Sc₂O₃(110) (Ia3̄)/SiO₂(101) (P4₃2₁2) heterojunction by ML-r2SCAN+rVV10 with HSE06 band edges -> valence offset (film less substrate) 1.02 eV
I41/amd BaCu2O2(101) on R-3 BaSnF6(11-20) by ML-r2SCAN+rVV10 with HSE06 band edges -> valence offset (film less substrate) 6.27 eV
HfO₂(101̄) (P2₁/c)/SbI₃(0001) (R3̄) heterojunction by ML-r2SCAN+rVV10 with HSE06 band edges -> valence offset (film less substrate) -0.88 eV
F-43m ZnSe(110) on Fd-3m ZnCr2O4(100) by ML-r2SCAN+rVV10 with HSE06 band edges -> valence offset (film less substrate) 1.31 eV